Approximate values from a learned model for possibly hypothetical materials.

## tetragonal Mg3BN3 (space group P4/mmm)
ML-GW (G0W0@r2SCAN) results
estimated energy gap: 1.61 eV

## tetragonal silver hafnium fluoride (Ag4HfF10) (space group I4/m)
ML-HSE results
estimated energy gap: 0.00 eV